Surrogate-model predictions

We ran ML-estimated r2SCAN+rVV10 on I4/m Nb5Se4(100) on P213 PdGa(110) and found that its work of separation is 1.2 J/m². We ran ML-estimated r2SCAN+rVV10 on a monoclinic Ni$_3$Sn$_4$(001)/rhombohedral PdCoO$_2$(01-15) stack and found that its work of separation is 2.4 J/m². We ran ML-estimated r2SCAN+rVV10 on a delafossite PtCoO$_2$(01-12)/L-Mg$_2$NF(101) stack (remark: this method failed a lab check: work of separation) and found that its work of separation is 1 J/m². We ran ML-estimated r2SCAN+rVV10 on Pt(111) on top of VB(111) (CrB structure) (remark: this method has passed no lab check, and failed one on pairs that react) and found that its work of separation is 4.9 J/m². When a rhombohedral Ba$_2$PCl(0001)/trigonal SiO$_2$(10-10) stack is calculated with ML-estimated r2SCAN+rVV10, the work of separation is 1.5 J/m². When a kagome CoSn(20-21)/hexagonal GaN(10-10) stack is calculated with ML-estimated r2SCAN+rVV10 (remark: this method failed a lab check: work of separation), the work of separation is 1.6 J/m². When a tetragonal InBi(102)/tetragonal Pt$_3$Ge(101) stack is calculated with ML-estimated r2SCAN+rVV10, the work of separation is 1.7 J/m². When a trigonal BeF$_2$(10-10)/cubic Li$_2$S(110) stack is calculated with ML-estimated r2SCAN+rVV10, the work of separation is 0.8 J/m².